Pt6Ga3AlZr2 [C2/m, No. 12] by ML-r²SCAN -> absorptive part of the interband relative permittivity at 3 eV 15
NiCaGe2 [R-3m, No. 166] by ML-r²SCAN -> absorptive part of the interband relative permittivity at 3 eV 10
Sc2Rh3Ge [R-3m] by ML-r²SCAN -> absorptive part of the interband relative permittivity at 3 eV 14
Hf4YC5 [R-3m] by ML-r²SCAN -> absorptive part of the interband relative permittivity at 3 eV 7.4